lanthanum nickel iridium germanide La<sub>2</sub>NiIr<sub>3</sub>Ge<sub>4</sub> (space group P-4m2); ML-r2SCAN; plasma frequency ω<sub>p</sub> 3.74 eV
Fe-Mn-Al compound Fe<sub>2</sub>MnAl (space group I4mm); ML-r2SCAN; ħω_p (r²SCAN) 2.93 eV
lanthanum cobalt silicide La<sub>3</sub>CoSi<sub>3</sub> (space group P-1); ML-r2SCAN; plasma frequency ω<sub>p</sub> 1.40 eV
SrLa3Ce2Ge6Pt8 (space group I-4m2); ML-r2SCAN; plasma frequency ω<sub>p</sub> 2.10 eV
Ti-Ir-Al compound TiIrAl<sub>5</sub> (space group P4/mmm); ML-r2SCAN; plasma frequency ω<sub>p</sub> 4.69 eV
Sc-Mg-Zn compound Sc<sub>6</sub>Mg<sub>2</sub>Zn (space group I4/mmm); ML-r2SCAN; plasma frequency ω<sub>p</sub> 2.23 eV
Ba5Nb4Zn5N2 (space group Pmm2); ML-r2SCAN; plasma frequency ω<sub>p</sub> 2.27 eV
FeCu<sub>24</sub>Ni<sub>3</sub>SnGe<sub>3</sub> (space group P4/mmm); ML-r2SCAN; plasma frequency ω<sub>p</sub> 4.46 eV